compound; symmetry; case; functional; remark; result
orthorhombic BiSc2OF7; Imm2; -; ML-r²SCAN; -; ε_s 12.6
crystalline Nb3VN4/amorphous HfO2 gate stack; -; -; ML-r²SCAN; a learned potential made the glass; unrelaxed work of separation 2.02 J/m^2
triclinic K2Hf2Cd2Te3AsSe2; P-1; neutral v_Cd defect, Cd-rich; ML-r2SCAN+rVV10; -; E_f 0.10 eV
Ge (100) (Fd-3m) covered by YSi2 (10-11) (P6/mmm); -; -; ML-r2SCAN+rVV10 with HSE06 band edges; this method failed a lab check; Schottky barrier height for electrons 0.62 eV
amorphous Zr40La31Si29 oxynitride with 29% N; -; -; ML-r2SCAN+rVV10; a learned potential made the glass; ρ 5.15 g/cm^3
rhombohedral TaAlI2Br6; R-3; -; ML-evGW0; -; predicted bandgap energy 3.38 eV
ZnSe (001) covered by ScNiGa2; -; -; ML-r²SCAN; -; interfacial energy per unit area (γ_int) -0.02 J/m^2
SrB2O4; Pbcm; -; ML-PBE0; -; ε_s 6.8
NaAl3B2Te2; P-4m2; -; ML-r2SCAN+rVV10; without LO-TO splitting; highest Γ-point phonon frequency 775 cm^-1
monoclinic silver zirconium fluoride (AgZrF5); P21/c; -; ML-PBE0; -; predicted bandgap energy 5.73 eV
Zn0.5Cd0.5Se–In0.8125Al0.1875Sb heterointerface, pseudomorphic on Zn0.75Cd0.25Se(001); -; -; ML-HSE06+SOC; this method failed a lab check; ΔE_c (In0.8125Al0.1875Sb relative to Zn0.5Cd0.5Se) 0.26 eV
TiSrSiOx glass (Ti:Sr:Si = 52:30:18); -; -; ML-r²SCAN; a learned potential made the glass; formation energy -3.14 eV/atom